Estimates, from a fitted model

the Sr-Li compound SrLi<sub>2</sub> — ML-estimated melting temperature T_m: 502 kelvin
InCl<sub>3</sub> (indium(III) chloride) — ML-estimated melting temperature T_m: 654 kelvin
Nd3Tl5 — ML-estimated melting temperature T_m: 1499 kelvin